Machine-learning estimates for known or invented materials

1. Pm-3m LaZn(100) on Fm-3m BaO(100): ML-r2SCAN+rVV10 (remark: this method failed a lab check) work of separation W_sep 1.1 J m⁻²
2. amorphous SiLaAlOx (Si:La:Al = 44:35:21): an ML model of a learned potential mass density (ρ) 4.0 g/cm3
3. amorphous LaSiScOx (La:Si:Sc = 43:38:19): ML-DFT-r2SCAN (remark: a learned potential made the glass) energy of formation -3.5 eV atom⁻¹
4. hexagonal TaSi₂(101̄0)/cubic SiGe(110) interface: ML-r2SCAN+rVV10 with HSE06 band edges (remark: this method failed a lab check) n-type SBH 0.9 eV
5. CeO₂(110) with a Cr(110) overlayer: ML-r2SCAN+rVV10 with HSE06 band edges n-type SBH 0.5 eV
6. R-3m Ca2PI(10-11) on Pm-3m SrTiO3(110): ML-r2SCAN+rVV10 with HSE06 band edges valence band step from SrTiO₃ to Ca₂PI 2.6 eV
7. Ti(0001) on Ti-ended Ti5Si3(0001) (Mn5Si3 structure): ML-r2SCAN+rVV10 (remark: this method failed a lab check) work of separation W_sep 3.8 J m⁻²
8. Ti₃MnV₃Mo (Immm): ML-OFR2 predicted band gap 0.0 eV
9. Mn4TiTe4 (I-42m), (001) surface, from the bulk band edges: ML-DFT-HSE06 ionization potential (IP) 5.7 eV
10. BaTi/a-HfO₂ stack, interfacial oxygen 7 nm⁻²: ML-DFT-r2SCAN (remark: a learned potential made the glass; this method failed a lab check) EWF 3.3 eV
11. LuSi/β-Ga₂O₃(001) metal-semiconductor junction: ML-r2SCAN with HSE06 band edges (remark: this method failed a lab check) n-type SBH -0.1 eV
12. Cs₂Mg₂(SeO₄)₃ (P2₁3): ML-DFT-HSE06 electronic dielectric constant 2.6
13. Pb₂Se₅ (P1), Hᵢ center: an ML model of the study of a defect (r2SCAN+rVV10, against HSE06's band edges) (remark: further charges may be stable) defect formation energy (DFE) with EF at the center of the band gap, under defect-favoring growth conditions 0.7 eV
14. amorphous BSiYOx (B:Si:Y = 63:34:3): ML-r2SCAN with HSE06's shift (remark: a learned potential made the glass; this method failed a lab check) predicted optical band gap (Tauc) 7.6 eV
15. amorphous Sr36Mg32Si28Ti4 oxide: ML-DFT-r2SCAN (remark: a learned potential made the glass) predicted Eg including tail states 3.9 eV
16. monolayer SnS/NbN(100) interface: ML-r2SCAN+rVV10 unrelaxed work of adhesion 1.6 J m⁻²
17. SrY₂Si₃O₁₀ (P2₁/m): ML-PBE0 total (electronic + ionic) dielectric constant 9
18. Y₂BeC₂ (1 3 3̄) surface (Cc): ML-DFT-r2SCAN specific surface energy 1.4 J m⁻²
19. amorphous Si–As–Te (7 at.% Si, 16 at.% As and 77 at.% Te): ML-r2SCAN+D3 (remark: a learned potential made the glass) predicted bandgap without tail states 1.0 eV
20. junction between Ba₀.₅Pb₀.₅ZrO₃ and PbZr₀.₇₅Hf₀.₂₅O₃, pseudomorphic on Ba₀.₅Ca₀.₅HfO₃(001): an ML model of a dielectric-dependent hybrid + SOC (remark: this method failed a lab check) valence band step from PbZr₀.₇₅Hf₀.₂₅O₃ to Ba₀.₅Pb₀.₅ZrO₃ -0.2 eV
21. W₂Cu₃Zn₈ (I4̄3d): ML-DFT-r2SCAN formation energy from the elements 0.1 eV atom⁻¹
22. Li₄NbSiPt (Cm): ML-r2SCAN, from the Fermi surface mean plasma frequency 3.0 eV
23. monolayer PbI₂/Ca₂N interface: ML-r2SCAN+rVV10 unrelaxed work of adhesion 2.6 J m⁻²
24. perovskite YScO₃, yttrium vacancy hopping, ion charge: 3, path: the easiest: ML-HSE06 on a learned potential's paths migration energy 3.3 eV
25. SiMg₃ (P6₃/mmc): ML-DFT-r2SCAN shear modulus 24 GPa
26. MgPSn₂ (Cmcm): ML-DFT-r2SCAN predicted band gap 0.0 eV
27. amorphous Sr–C–N–H (35 at.% Sr, 28 at.% C, 16 at.% N and 21 at.% H, 2.450 g/cc): ML-r2SCAN+rVV10 (remark: a learned potential made the glass) formation energy E_f -0.6 eV atom⁻¹
28. Li₃Sr₂TaN₄ (Pnnm): ML-DFT-r2SCAN shear modulus 51 GPa
29. RbSnBi (1 0 5) surface (I4̄2d): ML-DFT-r2SCAN ionization potential (IP) 3.3 eV
30. MgIn₆SiAs₈ (0 1 0) surface (Pmn2₁): ML-DFT-r2SCAN specific surface energy 0.5 J m⁻²
31. amorphous Sc–Si–B–H (6 at.% Sc, 49 at.% Si, 32 at.% B and 13 at.% H, 2.401 g/cc): ML-r2SCAN+rVV10 (remark: a learned potential made the glass) formation energy E_f 0.1 eV atom⁻¹
32. CuB₂P₅ (I4̄2m): ML-DFT-r2SCAN predicted band gap 0.3 eV